# Estimates from a network trained on simulations for known or invented materials (not simulated directly)

[ML-r2SCAN+U] Ba7Cd14Fe10O32 (space group C2/m), (1 0 -1) face, from the bulk band edges: ionisation energy = 3.64 eV
[ML-GW (G0W0 from r2SCAN)] Bi2(WO4)(WO3)2 (space group C2/c): estimated band gap = 0.49 eV
[ML-r²SCAN] bcc Ca, dilute Ir impurity: heat of solution with respect to the pure elemental solute = -0.16 eV
[ML-RPBE] LaNiB (space group Pbca), (0 1 1) face: CO adsorption energy (RPBE) = -1.88 eV
[ML-r²SCAN] FeAs4 (space group P2_1/c), As_Fe + Fe_As antisite pair, charge: 0: defect formation energy E_form of a closely spaced antisite pair = 3.45 eV
[ML-r²SCAN] Sr3Al7IrAu8 (space group Cm), Al_Ir + Ir_Al antisite pair, charge: 0: defect formation energy E_form of a closely spaced antisite pair = 1.12 eV
[ML-r²SCAN] Mo4O9F3 (space group R3): formation enthalpy = -2.27 eV per atom
[ML-r2SCAN with hybrid band edges] Ga0.9Zr0.1O1.13N0.28/GaAs (remark: a learned potential made the glass; this method failed a lab check): conduction band offset ΔE_c (positive if lower in the semiconductor) = 0.03 eV
[ML-r2SCAN with HSE06 band edges] MgEr on c-BN(001) (remark: this method failed a lab check; 4f levels left out): electron Schottky barrier = 3.27 eV
[ML-r2SCAN+rVV10] HfSe2 monolayer contacted by MoSi2(110): unrelaxed work of adhesion = 0.74 J m⁻²
[an ML model of a dielectric-dependent hybrid + SOC] interface of SrSn0.75Ti0.25O3 with YIn0.75Lu0.25O3 on a (001) SrTiO3 substrate (remark: this method failed a lab check): valence band offset ΔE_v (positive if lower in the second layer) = -0.77 eV
[ML-r2SCAN with HSE06 band edges] AlIn2SbP2 (space group F-43m), silicon-on-indium substitution (Si_In), at the chemical potential limit most favorable to the defect (remark: further charges may be stable): ΔH_f (E_F = E_VBM + E_g/2) = 0.42 eV
[ML-r2SCAN+rVV10] amorphous Mo74Mg26 oxynitride with 50% N (remark: a learned potential made the glass): Young's modulus = 119 GPa
[ML-r2SCAN+rVV10] L12 NbIr3(110)/cubic Ir(110) stack (remark: this method failed a lab check): W_sep = 6.89 J m⁻²
[ML-r²SCAN] Tc5Si3 (space group P4/mmm), (110) surface: WF = 4.75 eV
[ML-r²SCAN] a-SiO2/(C,La)O_x/a-HfO2 (C:La = 75:25 in the interlayer) (remark: a learned potential made the glass; this method failed a lab check; the HfO2 is largely crystalline): V_t shift = -0.660 V
[ML-r2SCAN with HSE06 band edges] Pt7Cu/GaN(000-1) contact (remark: this method failed a lab check): electron Schottky barrier = 1.20 eV
[ML-HSE] CuMg2AlSe4 (space group I-42m), chromium-on-copper substitution (Cr_Cu) (remark: further charges may be stable): transition level ε(+1/0) measured from the VBM = 1.26 eV
[ML-r²SCAN] amorphous SiO2/HfO2 with an oxide layer of W (remark: a learned potential made the glass; this method failed a lab check; the HfO2 is largely crystalline): V_t shift = -0.222 V
[ML-r2SCAN+rVV10 with HSE06 band edges] P21/c SrNb2O6(010) on Fm-3m CdF2(110), fit 2: valence band offset ΔE_v (positive if lower in the substrate) = 1.84 eV
[ML-RPBE] Ti3Ta3Sb2 (space group R32), (01-12) face: OH adsorption energy (RPBE) = -1.96 eV
[ML-HSE] CaAl2AsIO7 (space group P1): ε_inf = 3.16
[ML-r²SCAN] Sc5BS4 (space group Immm): bulk modulus = 104 GPa
[ML-GGA-PBEsol] Zr2Sc6Al3GaSi4 (space group I-42d): formation enthalpy = -0.66 eV per atom
[ML-r²SCAN] Mn4Al3Ge (space group P4/mmm), (101) surface: surface formation energy = 1.52 J m⁻²
[ML-r²SCAN] Sm/Ga2AsP(001) contact: interfacial energy = -3.49 J m⁻²
[ML-r2SCAN+rVV10] Hf3Se4O2 (space group I4_1md): α_V/3 at room temperature = 7.8 10⁻⁶/K
[ML-HSE] Mg3SiS5 (space group P2_1): estimated band gap = 4.14 eV
[ML-r2SCAN+rVV10] bcc W(100)/tetragonal InBi(001) stack (remark: this method failed a lab check): W_sep = 2.69 J m⁻²
[ML-r2SCAN+rVV10] Ba6Rh2Cu (space group C2/m): formation enthalpy = -0.12 eV per atom
[ML-r²SCAN] Na10B14O25Cl2 (space group F23) (remark: without LO-TO splitting): highest optical phonon frequency at Γ = 1401 cm^-1
[ML-r²SCAN] Y4I7 (space group P2_1/c), (1 1 2) face: surface formation energy = 0.18 J m⁻²